README: all listed values are machine-learned estimates of what the stated method would give and should not be cited as calculations or measurements. Some random noise has been added.

Our ML-predicted r2SCAN estimate of the separation energy per unit area (after relaxation, impurity kept on the side that minimizes the energy) for Os(0001) on Pd2Si(11-21) (Fe2P structure) with an amount of O equivalent to 1/4 ML between them (remark: not checked against measurements) is 2.5 J/m².
If you need the interfacial work of separation for the interface between Ir(111) and Sr-terminated SrHfO3(010) (orthorhombic perovskite structure) containing Cl at a coverage of 0.60 ML (remark: not checked against measurements), ML-predicted r2SCAN gives about 0.7 J/m².
ML-predicted r²SCAN+rVV10 puts the relaxed work of separation (impurity left on the energetically preferred surface) for the interface between Tl(0001) and Mo2C(110) (ζ-Fe2N structure) containing F impurities at 3.3e14 cm⁻² (remark: this method has passed no lab check, and failed one on pairs that react) at 1.3 J/m².
For the work of separation of an overlayer of TiN(001) on Zr-terminated ZrB2(0001) (aluminium diboride structure) with 1.3e15 S atoms per square centimetre at the buried interface (remark: this method has passed no lab check, and failed one on pairs that react), ML-predicted r²SCAN+rVV10 yields about 1.0 J/m².
With the ML-predicted r2SCAN functional, the work of adhesion (energy per area to part the interface into relaxed surfaces, leaving the impurity where the energy is lower) for CuAu(101) on ZrO2(001) (tetragonal zirconia structure) with 0.65 ML of F between them (remark: not checked against measurements) works out to 1.41 J/m².
